Compound, Space group, Case, Theory, Work function φ [eV]
Sb3Fe, Fm-3m, (110) facet, ML-r²SCAN, 4.50
Fe8Ge2In, C2/m, (100) surface, ML-r²SCAN, 4.26
ScTi2, Fd-3m, (110) surface, ML-r²SCAN, 3.49
MnPd8Cu2, C2/m, (20-1) facet, ML-GGA-PBEsol, 4.96
MgHg2, C2/m, (010) facet, ML-r2SCAN+rVV10, 4.13
PbPtSe, P213, (201) facet, ML-r²SCAN, 4.52
BaMg5Au3, Cmcm, (041) surface, ML-r²SCAN, 3.17
FeSi, P21/c, (10-1) facet, ML-r²SCAN, 4.67
Hf4As3, I4/mmm, (100) facet, ML-r²SCAN, 3.76
YScAl2, P4/mmm, (111) surface, ML-r²SCAN, 3.75
YPt6In, P4/mmm, (104) facet, ML-r²SCAN, 4.60
Hf3B2, P4/mbm, (100) facet, ML-r²SCAN, 3.51